A fitted model's guesses for known or invented materials (not simulated directly).

In0.5625Al0.0625Ga0.375P/In0.4375Ga0.5625As0.9375P0.0625, pseudomorphic on GaP(001)
functional: ML-HSE06 + spin-orbit coupling
predicted energy gap of In0.4375Ga0.5625As0.9375P0.0625: 0.83 eV

In0.9375Ga0.0625As/Al0.625Ga0.375Sb, pseudomorphic on InP(110)
functional: ML-HSE06 + spin-orbit coupling
predicted energy gap of Al0.625Ga0.375Sb: 0.84 eV

AlP0.5625Sb0.4375/MgS0.375Se0.625 on In0.75Al0.25As(001)
functional: ML-HSE06 + spin-orbit coupling
predicted energy gap of MgS0.375Se0.625: 3.46 eV

In0.1875Ga0.8125N/Al0.5Ga0.5N on GaN(0001)
functional: ML-HSE06 + spin-orbit coupling
predicted energy gap of Al0.5Ga0.5N: 4.15 eV

In0.625Al0.375P/In0.8125Al0.1875As0.8125P0.1875, pseudomorphic on GaAs(001)
functional: ML-HSE06 + spin-orbit coupling
predicted energy gap of In0.8125Al0.1875As0.8125P0.1875: 0.98 eV

In0.25Al0.75As0.3125Sb0.6875/In0.25Al0.75As, pseudomorphic on InAs(110)
functional: ML-HSE06 + spin-orbit coupling
predicted energy gap of In0.25Al0.75As: 1.10 eV

AlAs0.5P0.5/AlP, pseudomorphic on Al0.1875Ga0.8125P(110)
functional: ML-HSE06 + spin-orbit coupling
predicted energy gap of AlP: 2.22 eV

In0.375Ga0.625As0.0625Sb0.9375/AlSb on CdSe0.6875Te0.3125(110)
functional: ML-HSE06 + spin-orbit coupling
predicted energy gap of AlSb: 1.49 eV

GaAs0.875P0.125/InAs on InAs(110)
functional: ML-HSE06 + spin-orbit coupling
predicted energy gap of InAs: 0.299 eV

In0.25Al0.75N/AlN, pseudomorphic on Al0.4375Ga0.5625N(0001)
functional: ML-HSE06 + spin-orbit coupling
predicted energy gap of AlN: 5.41 eV

In0.1875Al0.5625Ga0.25P/In0.25Al0.6875Ga0.0625P, pseudomorphic on AlAs0.875Sb0.125(001)
functional: ML-HSE06 + spin-orbit coupling
predicted energy gap of In0.25Al0.6875Ga0.0625P: 1.89 eV

AlP0.875Sb0.125/Cd0.0625Mg0.9375S0.6875Se0.3125, pseudomorphic on GaAs(001)
functional: ML-HSE06 + spin-orbit coupling
predicted energy gap of Cd0.0625Mg0.9375S0.6875Se0.3125: 3.79 eV